Surrogate-model predictions

We ran estimated r²SCAN+rVV10 on Fm-3m Co2FeSi(110) on Pm-3m NbRh3(100) and found that its work of separation is 5 J/m².

When a cubic TiRu(100)/trigonal Te(10-10) junction is calculated with estimated r²SCAN+rVV10 (remark: this method failed a lab check: work of separation), the work of separation is 3.1 J/m².

We ran estimated r²SCAN+rVV10 on a tetragonal BaCu2O2(101)/rock-salt NiO(100) junction and found that its work of separation is 0.9 J/m².

When an antifluorite Ir2P(110)/L12 NbRh3(110) junction is calculated with estimated r²SCAN+rVV10, the work of separation is 5 J/m².

When a cubic LaZn(100)/bct In(110) junction is calculated with estimated r²SCAN+rVV10, the work of separation is 1.9 J/m².

We ran estimated r²SCAN+rVV10 on a body-centered cubic W(111)/orthorhombic TiGe2(001) junction and found that its work of separation is 4.1 J/m².

When a cubic Sc3InN(110)/rhombohedral KYS2(10-14) junction is calculated with estimated r²SCAN+rVV10 (remark: this method failed a lab check: work of separation), the work of separation is 1.1 J/m².

When Fm-3m Be2C(111) on P-3c1 Mg4Nb2O9(0001) is calculated with estimated r²SCAN+rVV10, the work of separation is 1.6 J/m².